BaSr2Cd2Ag [R3m] by ML-DFT (r2SCAN) -> optical dielectric constant (imaginary part, 633 nm) 8.0
ordered Zr0.5Ti0.5Zn3 [P-6m2] by ML-DFT (r2SCAN) -> optical dielectric constant (imaginary part, 633 nm) 17.7
La2Te3Bi3 [Pmmm] by ML-r2SCAN+rVV10 -> optical dielectric constant (imaginary part, 633 nm) 12.9
YZr3Zn8Ga6Ni2 [R3] by ML-DFT (r2SCAN) -> optical dielectric constant (imaginary part, 633 nm) 25.0
Hf6Zr3Ti2Nb2Rh7 [Pmmm] by ML-DFT (r2SCAN) -> optical dielectric constant (imaginary part, 633 nm) 25.0
YTi2As2 [P-3m1] by ML-DFT (r2SCAN) -> optical dielectric constant (imaginary part, 633 nm) 13.8
S4In3Ag [P4/mmm] by ML-DFT (r2SCAN) -> optical dielectric constant (imaginary part, 633 nm) 2.2
CaNbNi6 [Pmc21] by ML-DFT (r2SCAN) -> optical dielectric constant (imaginary part, 633 nm) 28.6
Al2In19Ga2Rh [I4/mmm] by ML-DFT (r2SCAN) -> optical dielectric constant (imaginary part, 633 nm) 22.6
Ca3Ir11 [Immm] by ML-DFT (r2SCAN) -> optical dielectric constant (imaginary part, 633 nm) 30.7
CoNi6Zn [P4/mmm] by ML-DFT (r2SCAN) -> optical dielectric constant (imaginary part, 633 nm) 24.0
Fe3B2 [Immm] by ML-DFT (r2SCAN) -> optical dielectric constant (imaginary part, 633 nm) 19.6
Ni3In2Ga [P-6m2] by ML-DFT (r2SCAN) -> optical dielectric constant (imaginary part, 633 nm) 12.0
V5CrAl2 [P-4m2] by ML-DFT (r2SCAN) -> optical dielectric constant (imaginary part, 633 nm) 28.1
Y3Sc3Rh9Si2 [P-62m] by ML-DFT (r2SCAN) -> optical dielectric constant (imaginary part, 633 nm) 17.7
Sc3Fe3Co12Ru [Amm2] by ML-DFT (r2SCAN) -> optical dielectric constant (imaginary part, 633 nm) 24.1
Sc3Zn3Al [Imm2] by ML-DFT (r2SCAN) -> optical dielectric constant (imaginary part, 633 nm) 12.4
Y6Bi2VSe3 [C2/m] by ML-r2SCAN+rVV10 -> optical dielectric constant (imaginary part, 633 nm) 9.9
VB2MoIrRh [R-3m] by ML-DFT (r2SCAN) -> optical dielectric constant (imaginary part, 633 nm) 31.0
CoY8 [I4/mmm] by ML-DFT (r2SCAN) -> optical dielectric constant (imaginary part, 633 nm) 15.8
YRhCuAl2 [P4/nmm] by ML-DFT (r2SCAN) -> optical dielectric constant (imaginary part, 633 nm) 15.5
Sc2MgCu3 [P-3m1] by ML-DFT (r2SCAN) -> optical dielectric constant (imaginary part, 633 nm) 7.9
Y2PtZn3Mn4 [P-4m2] by ML-DFT (r2SCAN) -> optical dielectric constant (imaginary part, 633 nm) 16.1
Mg3Ta2Al18 [Fd-3m] by ML-DFT (r2SCAN) -> optical dielectric constant (imaginary part, 633 nm) 38.2
ZrScVC10 [P-62m] by ML-DFT (r2SCAN) -> optical dielectric constant (imaginary part, 633 nm) 9.1
Pt5Ga3 [Cmmm] by ML-DFT (r2SCAN) -> optical dielectric constant (imaginary part, 633 nm) 25.4
NbAs3 [P-1] by ML-r2SCAN+rVV10 -> optical dielectric constant (imaginary part, 633 nm) 15.5
SrAg8P4 [I4/m] by ML-DFT (r2SCAN) -> optical dielectric constant (imaginary part, 633 nm) 10.1
BaZn11Pt [C2/m] by ML-DFT (r2SCAN) -> optical dielectric constant (imaginary part, 633 nm) 24.4
Cs2LaAg4 [Pmm2] by ML-DFT (r2SCAN) -> optical dielectric constant (imaginary part, 633 nm) 9.9
BaSc4O6 [Cmcm] by ML-DFT (r2SCAN) -> optical dielectric constant (imaginary part, 633 nm) 2.3
Ba2Pt3Ge [Pmm2] by ML-DFT (r2SCAN) -> optical dielectric constant (imaginary part, 633 nm) 13.1